These calculated values have been blurred a little, so none is exact.

In approximate r2SCAN, the activation energy for diffusion associated with Al migration by the vacancy mechanism in Ni (Fm-3m, fcc, on Ni's site, paired with a vacancy of Ni) is 3.07 eV.
In the approximate r2SCAN description of vacancy-assisted diffusion of substitutional W on Pt sites in Pt, the activation energy for diffusion is 3.32 eV.
For Ni migration by the vacancy mechanism in Ti (P63/mmc, hcp, on Ti's site, paired with a vacancy of Ti), the activation energy for diffusion at the approximate r2SCAN level of theory is about 3.05 eV.
In approximate r2SCAN, the activation energy for diffusion associated with vacancy-assisted diffusion of substitutional Zn on Mo sites in Mo is about 4.52 eV.
